Rough figures, taken from calculations and perturbed at random

[approximate DFT (r2SCAN)] WSe2 [P63/mmc], Pt migration by the interstitial mechanism, bulk 2H, charge 0: (0 0 1) in-plane migration barrier = 1.23 eV
[approximate hybrid DFT (HSE06)] C [Fd-3m], Sb migration by the interstitial mechanism, diamond-cubic, charge 0, unpaired electrons: 1: migration energy (Em) for three-dimensional transport = 6.38 eV